Machine-learning estimates, not calculations

According to estimated HSE06, substitutional Ca on the Hf sublattice paired with Ta at a Hf site in polar orthorhombic HfO2 (remark: shallow levels aren't counted) has a -2/-4 level relative to the VBM of 5.53 eV. According to estimated r2SCAN, Mn_C with a neighbouring V_C in the -2 charge state in SiC (P63mc) (4H) has a long-range migration barrier of 3.92 eV.